Output of a DFT surrogate for known or invented materials

MnCa$_2$MgSi$_2$O$_8$ [No. 164] by ML-r2SCAN -> average electron effective mass 0.47 mₑ
HoIn$_3$ [No. 63] by ML-r2SCAN -> ρ(300 K) 18.0 uOhm cm
BiWSe$_2$ (10-11) surface [No. 187] by ML-r2SCAN -> work function φ 4.51 eV
Ir$_2$VSn (0 1 0) surface [No. 63] by ML-RPBE -> ΔE_CO* (RPBE) -1.00 eV
hexagonal AlN (10-10)/hexagonal WSe$_2$ (0001) heterointerface by ML-r2SCAN+rVV10 with HSE06 band edges -> hole barrier from the film into the substrate -1.45 eV
crystalline Hf$_3$Tl electrode on a-SiO$_2$ by ML-r2SCAN (remark: a learned potential made the glass) -> unrelaxed work of separation 2.54 J/m2
Ti4AlN3 [Pm-3m], N migration by the vacancy mechanism, path: the easiest by ML-r2SCAN on a learned potential's paths -> diffusion barrier 3.57 eV
Fm-3m Al(111) on P4/nmm BiOF(001) by ML-r2SCAN+rVV10 with HSE06 band edges (remark: this method failed a lab check) -> n-type Schottky barrier height 0.21 eV
Ba$_2$H$_3$(OH) [No. 11] by ML-G0W0 with spin-orbit coupling -> predicted electronic band gap 5.06 eV
Mg(FeO)$_2$(PO$_4$)$_2$ [No. 12], at T = 300 K by ML-r2SCAN+U -> κ$_L$ (isotopically pure) 3.7 W m⁻¹ K⁻¹
amorphous As$_{0.14}$Te$_{0.67}$Se$_{0.19}$ by ML-r2SCAN with HSE06's shift (remark: a learned potential made the glass; this method failed a lab check) -> predicted optical band gap (Tauc) 0.63 eV
Sb2TeS2 [R3m], S vacancy, in the growth that favours it most by ML-r2SCAN+rVV10 with HSE06 band edges (remark: further charges may be stable) -> defect formation energy E^f for a mid-gap Fermi level 0.54 eV